Surrogate-model predictions

Q: What does ML-predicted hybrid DFT (HSE06) give for S on N's site next to interstitial Li in h-BN (P63/mmc)?
A: The binding energy Eb for (S_N–Li_i)^0 from S_N^0 + Li_i^0 (isolated defects minus complex) is 2.12 eV.